Surrogate-model predictions

crystal & symmetry & case & method & remark & result \\
\hline
wurtzite ZnO & - & (As_Zn + Ti_Zn) complex & ML-estimated HSE & - & binding energy (positive if bound) for neutral pair from neutral constituents -0.2 eV \\
alpha-Al2O3 & - & (P_O + Cl_i) complex & ML-estimated HSE & shallow levels aren't counted & (+/0) charge transition level above the VBM 3.25 eV \\
diamond cubic Si & - & (Ag_Si + Be_Si) complex & ML-predicted HSE & - & binding energy (positive if bound) for neutral pair from neutral constituents 1.96 eV \\
wurtzite AlN & - & (Re_Al + Fe_i) complex & estimated HSE & - & binding energy (positive if bound) for Re_Al²⁺ + Fe_i⁺ → (Re_Al-Fe_i)³⁺ -1.03 eV \\
zinc-blende ZnS & - & (Mg_Zn + v_Zn) complex & ML-HSE & - & binding energy (positive if bound) for neutral pair from neutral constituents 0.21 eV \\
ceria (CeO$_2$) & Fm$\bar{3}$m & Cu-for-Ce substitution paired with an Ag-for-Ce substitution & ML-predicted HSE & shallow levels aren't counted & (3−/4−) charge transition level above the VBM 1.78 eV \\
zinc-blende CdTe & F-43m & I on Te's site next to interstitial Co & ML-HSE & - & binding energy (positive if bound) for I_Te⁺ + Co_i⁺ + 2 e⁻ → (I_Te-Co_i)⁰ -0.1 eV \\
zinc-blende GaAs & - & interstitial Nb (Nb_i) diffusion, doubly positive & surrogate HSE & - & migration barrier 1.88 eV \\
c-In2O3 & - & (As_In + C_O) complex & ML-HSE & - & binding energy (positive if bound) for As_In⁰ + C_O²⁺ → (As_In-C_O)²⁺ 2.6 eV \\
MgO & Fm-3m & (Se_O + Sn_Mg) complex & ML-estimated HSE & - & binding energy (positive if bound) for Se_O⁰ + Sn_Mg²⁺ → (Se_O-Sn_Mg)²⁺ 0.34 eV \\
zinc-blende ZnSe & F-43m & (Br_Se + S_Se) complex & ML-predicted HSE & - & binding energy (positive if bound) for Br_Se⁺ + S_Se⁰ → (Br_Se-S_Se)⁺ 0.06 eV \\
hexagonal GaN & - & (C_Ga + Mn_i) complex & ML-estimated HSE & shallow levels aren't counted & (2+/+) charge transition level above the VBM 2.16 eV \\
anatase TiO2 & I41/amd & As on Ti's site next to Zr on Ti's site & estimated HSE & - & binding energy (positive if bound) for EF at the CBM 0.08 eV \\
InGaZnO4 & P2/m & (Y_Zn + Na_i) complex, an ordered alloy & ML-predicted HSE & - & binding energy (positive if bound) for EF at the VBM -0.27 eV \\
HfO2 & Pca21 & (Ba_Hf + Ta_Hf) complex & ML-estimated HSE & - & binding energy (positive if bound) for Ba_Hf²⁻ + Ta_Hf²⁻ → (Ba_Hf-Ta_Hf)⁴⁻ -0.11 eV \\
h-BN & - & (Fe_B + Sr_B) complex & ML-predicted HSE & - & binding energy (positive if bound) for Fe_B⁰ + Sr_B⁺ → (Fe_B-Sr_B)⁺ 1.33 eV \\
rutile GeO2 & - & diffusion of the Ca_Ge-v_Ge complex, net charge -6 & ML-estimated r²SCAN & - & migration barrier 2.5 eV \\
monoclinic Ga2O3 & - & (Ga_i + Li_i) complex & ML-predicted HSE & shallow levels aren't counted & (4+/2+) charge transition level above the VBM 3.21 eV \\
α-quartz SiO2 & P3221 & K on Si's site next to P on Si's site & ML-predicted HSE & shallow levels aren't counted & (−/2−) charge transition level above the VBM 3.14 eV \\
beta-Si3N4 & - & (Si_N + Fe_i) complex & ML-predicted HSE & shallow levels aren't counted & (0/−) charge transition level above the VBM 4.11 eV \\
hexagonal La2O3 & P-3m1 & Re on La's site next to Zn on La's site & ML-predicted HSE & shallow levels aren't counted & (2+/+) charge transition level above the VBM 1.94 eV \\
monoclinic ZrO2 & P21/c & (Ba_Zr + Cu_i) complex & surrogate HSE & shallow levels aren't counted & (+/0) charge transition level above the VBM 1.16 eV \\
SiC & F-43m & Ti migration by the interstitial mechanism, 3C, charge +2 & ML-predicted r²SCAN & - & migration barrier 2.25 eV \\
HfZrO4 & Pc & Ga on Hf's site next to interstitial Mn, an ordered alloy & surrogate HSE & - & binding energy (positive if bound) for EF at the CBM 0.02 eV \\